Machine-learning estimates, not calculations

At the estimated HSE06 level, a sulfur atom occupying a carbon site next to a Cu_i interstitial in zinc-blende SiC shows a binding energy (positive if they attract) (between neutral defects) of 1.3 eV. According to ML-predicted HSE06, a vacancy on the Ga site beside Sb substituting for Ga in β-Ga2O3 has a binding energy (positive if they attract) (Sb_Ga(+2) + v_Ga(-1) → Sb_Ga–v_Ga(+1)) of 1.44 eV. At the ML-predicted HSE06 level, a Hf_Al substitution paired with a Cr interstitial in α-Al2O3 shows an equilibrium binding energy at mid-gap of -0.07 eV. According to ML-HSE06, Sc on the Hf site beside Br in place of one O atom in monoclinic HfO2 has an energy gain upon Br_O(-1) + Sc_Hf(-1) → Br_O–Sc_Hf(-2) of 0.35 eV. According to estimated HSE06, a complex of substitutional silicon on the gallium sublattice and strontium at a gallium site in wurtzite GaN has a binding energy (positive if they attract) (Si_Ga(+1) + Sr_Ga(-1) → Si_Ga–Sr_Ga(0)) of 0.69 eV.